According to ML-DD-r²SCANH with spin-orbit coupling, Na2W2O7 (Imma) has a lowest direct band-to-band transition energy minus band gap in DD-r2SCANH of 0.145 eV.
At the ML-DD-r²SCANH level, NaTb8Tl7Cl32 (I-43m, cubic) (remark: 4f levels left out) shows a lowest direct band-to-band transition energy minus band gap in DD-r2SCANH of 0.023 eV.
According to ML-DD-r²SCANH with spin-orbit coupling, Sr2Zn2Sn3O10 (P63/mmc) has a lowest direct band-to-band transition energy minus band gap in DD-r2SCANH of 0.013 eV.
According to ML-DD-r²SCANH with spin-orbit coupling, Ca6MoPdO11 (P1, triclinic) has a lowest direct band-to-band transition energy minus band gap in DD-r2SCANH of 0.025 eV.
According to ML-DD-r²SCANH with spin-orbit coupling, Sn2ScO2N (Cmc21, orthorhombic) has a lowest direct band-to-band transition energy minus band gap in DD-r2SCANH of 0.350 eV.
At the ML-DD-r²SCANH with spin-orbit coupling level, Lu2SeO2 (P-421c, tetragonal) shows a lowest direct band-to-band transition energy minus band gap in DD-r2SCANH of 0.130 eV.
At the ML-DD-r²SCANH with spin-orbit coupling level, gallium sesquisulfide (Imm2, orthorhombic) shows a lowest direct band-to-band transition energy minus band gap in DD-r2SCANH of 0.000 eV.
According to ML-DD-r²SCANH with spin-orbit coupling, magnesium hexafluorostannate (P312, trigonal) has a lowest direct band-to-band transition energy minus band gap in DD-r2SCANH of 0.013 eV.
According to ML-DD-r²SCANH with spin-orbit coupling, Tl2Y2PaSe6 (C2/m, monoclinic) has a lowest direct band-to-band transition energy minus band gap in DD-r2SCANH of 0.034 eV.
At the ML-DD-r²SCANH with spin-orbit coupling level, BeAl2SiO6 (P21/c, monoclinic) shows a lowest direct band-to-band transition energy minus band gap in DD-r2SCANH of 0.020 eV.
At the ML-DD-r²SCANH with spin-orbit coupling level, ZnGa2SiN4 (Pmn21) shows a lowest direct band-to-band transition energy minus band gap in DD-r2SCANH of 0.026 eV.
At the ML-DD-r²SCANH with spin-orbit coupling level, Y2LuGa2CoO9 (Pnma, orthorhombic) shows a lowest direct band-to-band transition energy minus band gap in DD-r2SCANH of 0.007 eV.
According to ML-DD-r²SCANH with spin-orbit coupling, LiIn4AlSe3Te5 (R3m, rhombohedral) has a lowest direct band-to-band transition energy minus band gap in DD-r2SCANH of 0.007 eV.
According to ML-DD-r²SCANH with spin-orbit coupling, K3CsTiO2F4 (P-1, triclinic) has a lowest direct band-to-band transition energy minus band gap in DD-r2SCANH of 0.023 eV.
According to ML-DD-r²SCANH with spin-orbit coupling, PtC8O4F12 (I-4m2, tetragonal) has a lowest direct band-to-band transition energy minus band gap in DD-r2SCANH of 0.034 eV.
At the ML-DD-r²SCANH with spin-orbit coupling level, strontium hexafluorophosphate (P-4m2, tetragonal) shows a lowest direct band-to-band transition energy minus band gap in DD-r2SCANH of 0.000 eV.